Values estimated by a neural network for known or invented materials:

When Al0.125Ga0.875As0.875P0.125/In0.125Al0.875As0.75P0.25 on Al0.4375Ga0.5625P(001) is calculated with ML-HSE06 with spin–orbit coupling (remark: this method failed a lab check), the valence band step from In0.125Al0.875As0.75P0.25 to Al0.125Ga0.875As0.875P0.125 is 0.46 eV.

When Ba3PtSb2 in P4_2/mnm is calculated with ML-r2SCAN+rVV10 (remark: without LO-TO splitting), the highest phonon wavenumber at q = 0 (without LO–TO splitting) is 159 cm-1.

When RbNaVAsSe2O11 in P21/c (at 300 K) is calculated with ML-r2SCAN, the kL (no isotope scattering) is 0.95 W/m·K.

We ran ML-r2SCAN on the (011) facet of Hf3NPt in Cmcm and found that its electron work function is 3.78 eV.